# ML estimates for real and hypothetical materials (not calculations)

| Compound | Symmetry | System | Method | Remark | Transition level above valence band (0/-1) [eV] |
|---|---|---|---|---|---|
| magnesium molybdate | P2/c, #13 | $\mathrm{Li_{Mg}}$ | ML-HSE06 | further charges may be stable | 0.84 |